Estimated by a model fitted to DFT

Within ML-HSE06, the Mg_Ge-O_Ge complex in diamond-cubic Ge (Fd-3m) (remark: shallow levels aren't counted) is found to have a -1/-2 ionization level above the VBM of 0.71 eV.
Within estimated HSE06, the H_i-H_i complex in rock-salt MgO (remark: shallow levels aren't counted) is found to have a 0/-2 charge-state transition energy above the VBM of 5.98 eV.
Within ML-predicted HSE06, substitutional beryllium on the aluminum sublattice next to a Cu_i interstitial in corundum (Al2O3) (remark: shallow levels aren't counted) is found to have a transition level above valence band (+1/0) of 3.41 eV.
Mg substituting for Zr with Fe at a site normally held by Zr as its nearest neighbour in monoclinic ZrO2 was studied in ML-HSE06 (remark: shallow levels aren't counted), where its thermodynamic +2/+1 level above the valence band equals 0.4 eV.
A complex of Mn substituting for Hf and a P atom occupying a Zr site in Hf0.5Zr0.5O2 in hafnia's polar orthorhombic form, with Hf and Zr in alternate (001) planes was studied in estimated HSE06 (remark: shallow levels aren't counted), where its thermodynamic charge transition level (-1/-3) from the valence band equals 4.61 eV.
Within ML-predicted HSE06, the Ge_Si-N_i pair in α-quartz SiO2 (remark: shallow levels aren't counted) is found to have a +1/0 ionization level above the VBM of 2.61 eV.
Within estimated HSE06, P at an Al site beside Ga on the N site in wurtzite AlN (remark: shallow levels aren't counted) is found to have a (+3/+2) level measured from the valence band maximum of 0.8 eV.
The 1NN complex of an interstitial O atom with As substituting for Hf in monoclinic HfO2 was studied in ML-HSE06 (remark: shallow levels aren't counted), where its transition level for +1/-1 relative to the VBM equals 2.11 eV.
Within surrogate HSE06, Li on Ti's site next to P on Ti's site in rutile TiO2 (P42/mnm) (remark: shallow levels aren't counted) is found to have a E(-2/-3) − E_VBM of 3.21 eV.
Within surrogate HSE06, C on the N site paired with a F atom at an interstitial site in wurtzite GaN (P63mc) (remark: shallow levels aren't counted) is found to have a thermodynamic -1/-2 level above the valence band of 1.88 eV.
Within estimated HSE06, Sn on Ga's site next to interstitial K in zinc-blende GaAs (remark: shallow levels aren't counted) is found to have a +2/0 charge-state transition energy above the VBM of 1.25 eV.
The In_Si-Re_Zr pair in ZrSiO4 (I41/amd) was studied in ML-predicted HSE06 (remark: shallow levels aren't counted), where its (+2/+1) level measured from the valence band maximum equals 2.32 eV.
Within ML-HSE06, a nearest-neighbor pair of interstitial N and a Mn atom at an interstitial site in diamond cubic Si (Fd-3m) (remark: shallow levels aren't counted) is found to have a position of the +1/0 level above the VBM of 0.6 eV.
Within estimated HSE06, the 1NN complex of La on the In sublattice with Mo occupying one In site in bixbyite In2O3 (remark: shallow levels aren't counted) is found to have a thermodynamic charge transition level (+3/+2) from the valence band of 1.64 eV.
The As_In substitutional defect directly beside P at a site normally held by In in zinc-blende InP was studied in ML-predicted HSE06 (remark: shallow levels aren't counted), where its E(+3/+2) − E_VBM equals 0.14 eV.
Within estimated HSE06, the nearest-neighbour configuration of a single B atom replacing In and Ca occupying one Zn site in InGaZnO4 (P2/m) (an ordered alloy) (remark: shallow levels aren't counted) is found to have a transition level for +2/+1 relative to the VBM of 0.05 eV.
Within surrogate HSE06, S on C's site next to Zn on C's site in diamond (remark: shallow levels aren't counted) is found to have a thermodynamic charge transition level (+1/0) from the valence band of 0.99 eV.
Within surrogate HSE06, substitutional silicon on the sulfur sublattice beside calcium replacing a tungsten atom in bulk 2H-WS2 (remark: shallow levels aren't counted) is found to have a thermodynamic 0/-1 level above the valence band of 0.84 eV.
The nearest-neighbour configuration of N on the O sublattice and one Cl atom in an interstitial position in wurtzite ZnO (P63mc) was studied in estimated HSE06 (remark: shallow levels aren't counted), where its thermodynamic +4/+3 level above the valence band equals 0.04 eV.
Zn on La's site next to interstitial H in rhombohedral LaAlO3 was studied in ML-HSE06 (remark: shallow levels aren't counted), where its 0/-2 level, VBM-referenced equals 4.46 eV.
The 1NN complex of P substituting for O with substitutional Y on the Si site in orthorhombic Si2N2O was studied in estimated HSE06 (remark: shallow levels aren't counted), where its +4/+3 charge-state transition energy above the VBM equals 0.46 eV.
Beryllium on the lanthanum site paired with an oxygen interstitial in hexagonal La2O3 (P-3m1) was studied in ML-HSE06 (remark: shallow levels aren't counted), where its location of ε(+1/0) above the valence band edge equals 1.32 eV.
Mn on the B sublattice as a nearest neighbour of C substituting for B in cubic BN was studied in estimated HSE06 (remark: shallow levels aren't counted), where its (0/-2) level measured from the valence band maximum equals 5.33 eV.
Hf on Sr's site next to Mg on Sr's site in tetragonal SrTiO3 was studied in surrogate HSE06 (remark: shallow levels aren't counted), where its transition level above valence band (+2/+1) equals 3.31 eV.